Rough figures, taken from calculations and perturbed at random

Compound  Space group  Case  Method  Result
GaN  -  germanium-nitrogen pair (Ge_{Ga}–N_{i})  approximate HSE06  binding energy of the complex (positive if bound) for neutral defects 1.6 eV
cubic Y2O3  Ia-3, no. 206  germanium-germanium pair (Ge_{Y}–Ge_{Y})  approximate HSE06  binding energy of the complex (positive if bound) for (Ge_{Y}–Ge_{Y})′′ formed from Ge_{Y}′ + Ge_{Y}′ 0.35 eV